Machine-learning estimates, not calculations

With ML-estimated r²SCAN+rVV10, we obtain for a CuAl(11-2)/Zr2Ni(101) stack a work of separation W_sep of 3.5 J m-2.
With ML-estimated r²SCAN+rVV10, we obtain for P63/mmc Nb2AlC(0001) on R-3m RbLaO2(0001) (remark: this method failed a lab check: work of separation) a work of separation W_sep of 0.3 J m-2.
Calculations on a RuSi(100)/ScPtSb(110) stack with ML-estimated r²SCAN+rVV10 yield a work of separation W_sep of 2.6 J m-2.
With ML-estimated r²SCAN+rVV10, we obtain for P-3m1 SrZn2As2(0001) on P42/nmc HfO2(101) a work of separation W_sep of 0.8 J m-2.
With ML-estimated r²SCAN+rVV10, we obtain for a V3Sn(110)/TiAl3(101) stack a work of separation W_sep of 4.5 J m-2.
With ML-estimated r²SCAN+rVV10, we obtain for Fm-3m Ag(111) on Fm-3m ScSe(100) a work of separation W_sep of 1.1 J m-2.
With ML-estimated r²SCAN+rVV10, we obtain for a Ba2OTe(001)/Sb2Te2Se(0001) stack a work of separation W_sep of 0.3 J m-2.
Calculations on a Bi2MgO6(100)/MgCN2(01-12) stack with ML-estimated r²SCAN+rVV10 yield a work of separation W_sep of 1.4 J m-2.